Estimated by a model fitted to DFT

surrogate HSE run on quartz-type germanium dioxide, Ti_Ge-O_i pair (remark: shallow levels aren't counted) finished: transition level below conduction band (+1/0) = 3.85 eV
surrogate HSE run on wurtzite AlN (P63mc), As on N's site next to Sc on Al's site (remark: shallow levels aren't counted) finished: transition level below conduction band (+3/+2) = 5.05 eV
ML-estimated HSE run on gallium nitride, C_Ga-Fe_i pair (remark: shallow levels aren't counted) finished: transition level below conduction band (+3/+2) = 2.27 eV
ML-predicted HSE run on zincblende GeSi, As_Ge-C_Si pair, an ordered alloy (remark: shallow levels aren't counted) finished: transition level below conduction band (+1/0) = 0.39 eV
ML-estimated HSE run on beta-Si3N4 (P63/m), Cd on Si's site next to interstitial Fe (remark: shallow levels aren't counted) finished: transition level below conduction band (+1/0) = 5 eV
ML-HSE run on C (Fd-3m), Al on C's site next to interstitial Ni (remark: shallow levels aren't counted) finished: transition level below conduction band (+1/0) = 4.38 eV
ML-HSE run on β-Ga2O3 (C2/m), Ba on Ga's site next to Ca on Ga's site (remark: shallow levels aren't counted) finished: transition level below conduction band (0/-1) = 2.75 eV
surrogate HSE run on gallium antimonide, Lu_Ga-Re_Ga pair (remark: shallow levels aren't counted) finished: transition level below conduction band (0/-1) = 0.04 eV